Estimates, from a fitted model

# ML-estimated C11 [GPa]; ML-estimated linear thermal expansion coefficient [10⁻⁶/K]; ML-estimated θ_D [kelvin]; ML-estimated fusion temperature [kelvin]; ML-estimated formation enthalpy [eV per atom]
TmCr3Sb7: 138, 13.2, 259, 1253, -0.30
Ca2.99Ba0.01Ga1.96Al0.04Si3O12: 293, 7.1, 709, 1947, -3.14
Zn0.74Fe0.18Mg0.0752Ba0.0048Al1.99O4: 289, 6.5, 748, 2003, -3.06
Al-Ru compound Al1.4Ru0.6: 308, 9.9, 522, 1861, -0.65
Ca6Ag12Ge6O24: 124, 10.1, 234, 1325, -1.66
SiPt3: 308, 10.7, 253, 1560, -0.59
iron aluminum fluoride (Fe0.25Al0.75F3) (R-3c, no. 167): 150, 10.3, 564, 1090, -3.55
BaH3Br3: 27.7, 30.9, 170, 581, -1.28
Fe-Rh compound Fe0.38Rh0.62: 272, 10.0, 399, 1775, -0.10
CsMgF3: 84, 25.9, 324, 1124, -3.56
B3Co: 487, 8.4, 899, 1774, -0.19
Lu-Pb-Fe compound Lu12Pb2.73Fe2.27: 105, 11.5, 193, 1516, -0.36
Mn-Nb-Co compound MnNbCo: 271, 10.6, 409, 1650, -0.20
Co-Al compound CoAl2: 240, 12.3, 578, 1435, -0.40
Ga-Gd-Zn compound Ga2.2GdZn0.8: 139, 15.8, 295, 1288, -0.56
lanthanum tungsten nitride (La2WN4): 193, 8.0, 306, 2019, -1.31
CoBa3P2O9: 141, 12.2, 374, 1700, -2.94
ordered Rb0.5K0.5Br: 34.1, 38.3, 149, 922, -2.03
TbOF (P4/nmm, no. 129): 232, 12.5, 401, 2354, -4.19
titanium iron silver telluride (Ti2Fe3Ag3Te10): 41.3, 17.0, 156, 997, -0.35
erbium palladium oxide (Er2Pd2O7): 344, 7.8, 440, 1917, -2.17
KCl0.4Br0.6: 37.0, 38.6, 190, 969, -2.13
ZnCaIF3: 85, 15.5, 242, 1022, -2.87
Nb-Pt compound Nb2Pt: 354, 8.0, 319, 2172, -0.42